Estimates, from a fitted model

IIRC the ML-estimated melting point of AgRh2 is around 1674 K.